Predictions of a model fitted to DFT for materials that may not exist

1. ScTiPt2 (P4/mmm, no. 123): ML-r2SCAN shear modulus μ 60 GPa
2. CaCoGe3 (Cmmm, no. 65): ML-r2SCAN+rVV10 shear modulus μ 52 GPa
3. AuInTe2 (Pbcn): ML-r2SCAN+rVV10 shear modulus μ 10.6 GPa
4. BaAuO2 (Cm, no. 8): ML-r2SCAN shear modulus μ 25.3 GPa
5. Pd3Au2Bi (P-3m1, no. 164): ML-r2SCAN shear modulus μ 20.8 GPa
6. Ca3AgSn3Bi2 (Imm2): ML-r2SCAN+rVV10 shear modulus μ 15.7 GPa
7. Li5Sc6Ni6BeGa4Al (P1, no. 1): ML-r2SCAN shear modulus μ 50 GPa
8. V2CuSb3 (P-4m2, no. 115): ML-r2SCAN shear modulus μ 64 GPa
9. Ac3Ge2C12 (P-3m1, no. 164): ML-r2SCAN+rVV10 shear modulus μ 61 GPa
10. LiCdAlF6 (P-6c2): ML-r2SCAN+rVV10 shear modulus μ 35.3 GPa
11. Sr24Hf5ZrO36 (P-3, no. 147): ML-r2SCAN shear modulus μ 54 GPa
12. RbZnIn2P3 (Ama2): ML-r2SCAN shear modulus μ 25.1 GPa